Learned estimates of DFT results (not first-principles results):

When ZnSeO3·3H2O (P2_13, cubic) is calculated with ML-HSE06, the predicted band gap is 6.36 eV.

We ran ML-HSE06 on CrOF2 (P1) and found that its predicted band gap is 2.15 eV.

We ran ML-HSE06 on Ni34Zn12N11 (Amm2, orthorhombic) and found that its predicted band gap is 0.00 eV.

We ran ML-HSE06 on Sr3ZrTa4O15 (P4bm, tetragonal) and found that its predicted band gap is 4.11 eV.

When Cs3Mn2O8 (R3m, rhombohedral) is calculated with ML-HSE06, the predicted band gap is 0.94 eV.

We ran ML-HSE06 on Ga2Ti2O7 (I4/m, tetragonal) and found that its predicted band gap is 4.28 eV.

We ran ML-HSE06 on BaGeSe2 (P2_1/m, monoclinic) and found that its predicted band gap is 1.79 eV.

When strontium tantalum oxynitride (SrTaO2N) (Ama2, orthorhombic) is calculated with ML-HSE06, the predicted band gap is 2.16 eV.

We ran ML-HSE06 on CaNiO2 (P2_1/c, monoclinic) and found that its predicted band gap is 3.83 eV.

When GaVO2(OH)2 (C2/m, monoclinic) is calculated with ML-HSE06, the predicted band gap is 3.18 eV.

We ran ML-HSE06 on U15Bi5H20C16S16 (P1) and found that its predicted band gap is 0.80 eV.

We ran ML-HSE06 on KNbTeO6 (P-1) and found that its predicted band gap is 4.21 eV.

When HgCdTeSe (R3m) is calculated with ML-HSE06, the predicted band gap is 0.30 eV.

When Sn3BiNiNb3O13 (Cc, monoclinic) is calculated with ML-HSE06, the predicted band gap is 2.39 eV.

When BaMg2Se3 (Immm, orthorhombic) is calculated with ML-DD-r²SCANH with spin-orbit coupling, the predicted band gap is 3.00 eV.

When Sc2ON2H2 (P-3m1, trigonal) is calculated with ML-HSE06, the predicted band gap is 3.95 eV.

When Te14H18Cl2N2Cu2Ti (Cc, monoclinic) is calculated with ML-HSE06, the predicted band gap is 1.14 eV.

When IrSiLa (Pmn2_1, orthorhombic) is calculated with ML-HSE06, the predicted band gap is 0.00 eV.

We ran ML-HSE06 on Li2Nb5Ag3Pd5O20 (C2/c, monoclinic) and found that its predicted band gap is 2.12 eV.

When Pd5Au2Be (I4/mmm, tetragonal) is calculated with ML-HSE06, the predicted band gap is 0.00 eV.

When KNaPr2Pd2O6 (C2/m, monoclinic) is calculated with ML-G0W0 with spin-orbit coupling (remark: 4f levels left out), the predicted band gap is 2.74 eV.

When Li4ZnGe2Te3S4 (C2, monoclinic) is calculated with ML-HSE06, the predicted band gap is 2.57 eV.

When LiMgPtH6 (P-1, triclinic) is calculated with ML-HSE06, the predicted band gap is 1.59 eV.

When CsSnI2F (Cmcm, orthorhombic) is calculated with ML-HSE06, the predicted band gap is 2.90 eV.